Approximate values from a learned model:

| Formula | Space group | Case | Theory | Remark | Result |
|---|---|---|---|---|---|
| Na2MnF4 | Pbam | - | ML-r²SCAN+U | - | max. atomic-sphere spin moment m$_s$ 4.19 Bohr magnetons |
| PrAlO$_3$ (praseodymium aluminate) | Cc | - | ML-r²SCAN+SOC | 4f levels left out | r²SCAN energy gap with spin-orbit interaction 4.61 eV |
| Zr-Ta-Ir compound Zr$_6$TaIr$_5$ | Cmmm | - | ML-r²SCAN | - | lowest energy among non-FM spin configurations, referenced to FM -1 meV per magnetic atom |
| C$_{14}$H$_{24}$Cl$_{12}$MnBr$_8$Nb$_6$ | Fm-3m | - | ML-r²SCAN+rVV10 | - | F$_{vib}$ including zero-point energy at 600 K 43 meV per atom |
| ZrMnCo3B | P6/mmm | - | ML-r²SCAN | - | abs(P(E$_F$)) 7.6 % |
| Sr2Ni4GeAs3 | P-4m2 | - | ML-r²SCAN | - | interband ε$_2$ at 2 eV 8.6 |
| TlFe$_4$O$_6$Br | P6/mmm | - | ML-r²SCAN+rVV10 shifted to the HSE06 gap | - | absorption coefficient at 589 nm from direct transitions 0.0 per μm |
| GaB$_7$H$_{22}$C$_{42}$O$_2$ | C2/c | - | ML-r²SCAN+rVV10 shifted to the HSE06 gap | - | estimated absorption onset energy minus bandgap 0.196 eV |
| barium copper niobium oxide (Ba$_2$CuNbO$_6$) | I4/m | neutral oxygen monovacancy | ML-r²SCAN | - | ΔM$_{tot}$ per vacancy 0.026 Bohr magnetons |
| Ca3CoAl3Ge2 | P-62m | - | ML-r²SCAN | - | single-crystal elastic constant C33 132 GPa |
| Sc2SeS2 | Immm | - | ML-r²SCAN+rVV10 shifted to the HSE06 gap | - | energy at which direct absorption first reaches 10 per micrometre 2.96 eV |
| aluminum lead oxide (Al$_2$PbO$_4$) | Ama2 | - | ML-r²SCAN | - | highest shear-mode piezoelectric charge coefficient 23.4 pC/N |